Compound; Space group; Case; Functional; Remark; Result
FeSeF; P42/mmc; -; ML-r2SCAN meta-GGA; -; estimated band gap 0.00 eV
Bi7Nb3O18; P1; F_{O}, under the most favorable growth conditions for the defect; ML-r²SCAN with HSE06 band edges; further charges may be stable; formation energy (E_F = E_g/2) -0.31 eV
SrPd2InSn; P4/nmm; -; ML-r2SCAN meta-GGA; -; ħω_p 4.85 eV
In in Ag at 800 K; -; -; ML-r2SCAN meta-GGA; -; ΔG_seg (bulk → GB) -0.11 eV
Hf4CuSi4 on a diamond(100) substrate; -; -; ML-r2SCAN meta-GGA; -; energy per unit interface area 3.49 J m⁻²
CuNiMoO(PO4)2; Pnma; -; ML-r²SCAN+U; -; conduction-band effective mass 8.9 m0
Pb2ZrO6; Pnnm; -; ML-HSE06 hybrid DFT; -; ΔE_f -1.64 eV per atom
InAsSb (Sb fraction 0.1875)/In0.5625Ga0.4375As0.6875Sb0.3125 on a (001) InP substrate; -; -; ML-HSE06 with spin–orbit coupling; this method failed a lab check; conduction band lineup (In0.5625Ga0.4375As0.6875Sb0.3125 measured from InAs0.8125Sb0.1875) 0.24 eV
GaTa3N6; Pna21; (100) face; ML-r2SCAN meta-GGA; -; IP 5.97 eV
C7H5Cl2NS; P21/c; C vacancy, in the growth that favours it most; ML-r²SCAN+rVV10 with HSE06 band edges; further charges may be stable; formation energy (E_F = E_g/2) 0.58 eV
fluorite ThO2(110)/stannite Ag2ZnSnS4(001) interface; -; -; ML-r²SCAN+rVV10 with HSE06 band edges; -; valence band lineup (ThO2 measured from Ag2ZnSnS4) -1.68 eV
cubic TiN(100) deposited on orthorhombic SrH2(100); -; -; ML-r²SCAN+rVV10 with HSE06 band edges; this method failed a lab check; n-SBH 1.03 eV